These calculated values have been blurred a little, so none is exact.

Entry for interstitial nitrogen (N_i) diffusion in anatase TiO2 (1- charge state): approximate DFT-HSE06 migration energy in the (0 0 1) plane = 2.51 eV.
Using approximate DFT-r2SCAN, we find that the migration barrier in all three dimensions for Va_O-mediated S_O diffusion in rutile GeO2 (neutral charge state) is 3.4 eV.
According to approximate DFT-r2SCAN, the migration barrier in all three dimensions for P migration by the vacancy mechanism in TiN (Fm-3m, rock-salt, on N's site, paired with a vacancy of N) equals 3.85 eV.
With exchange and correlation described by approximate DFT-r2SCAN, the migration energy in the (0 0 1) plane for In migration by the interstitial mechanism in WS2 (P63/mmc, bulk 2H, charge +1) (remark: r2SCAN's barrier changed by -0.28 eV from the smaller supercell to the larger, so it may not be converged in the cell's size) is about 1.3 eV.
